Machine-learning estimates, not calculations

compound  theory  remark  W_sep [J/m2]
Fd-3m LaMg2(111) on C2/c SrAl4O7(100)  ML-r²SCAN+rVV10  this method failed a lab check: work of separation  1.2
I4/mcm Zr2Si(211) on Pm-3m RuAl(110)  ML-r²SCAN+rVV10  -  4.1
film of Sn2S3(001) (Pnma) on BaSi2O5(100) (Pnma)  ML-r²SCAN+rVV10  -  0.3
film of YbHg(110) (Pm-3m) on NbB2(10-11) (P6/mmm)  ML-r²SCAN+rVV10  -  2.3
Mo(110) in contact with TiAl-terminated Ti3AlN(001) (antiperovskite structure)  ML-r²SCAN+rVV10  this method has passed no lab check, and failed one on pairs that react  3.9
P6/mmm LaZn5(0001) on P-3m1 HfS2(0001)  ML-r²SCAN+rVV10  this method failed a lab check: work of separation  0.8
film of Cu6Sn5(110) (C2/c) on Rh(111) (Fm-3m)  ML-r²SCAN+rVV10  -  3.3
Cu(111) on NbSi2(11−21) (C40 structure)  ML-r²SCAN+rVV10  this method has passed no lab check, and failed one on pairs that react  3.4
film of V3B2(110) (P4/mbm) on NbN(10-11) (P-6m2)  ML-r²SCAN+rVV10  -  5.4
film of Nb3Si2(111) (P4/mbm) on CuSe2(010) (Pnnm)  ML-r²SCAN+rVV10  -  3.2
film of Cr3C(001) (Pnma) on Mn2Au(001) (I4/mmm)  ML-r²SCAN+rVV10  -  4.7
film of Ni2B(211) (I4/mcm) on WC(10-11) (P-6m2)  ML-r²SCAN+rVV10  -  4.8